tetragonal CdIn$_{2}$Te$_{4}$ (P$\bar{4}$2m)
functional: ML-r2SCAN and r2SCAN+rVV10
ion-clamped dielectric constant: 8.5

Ag2Al2TeS3 (C2), Co on Al's site
functional: ML-DFT-HSE06
remark: further charges may be stable
(0/−) CTL above the VBM: 0.53 eV